formula; symmetry; method; estimated band-gap energy [eV]
La4YMg6Fe2; P-31m, trigonal; ML-r2SCAN meta-GGA; 0.0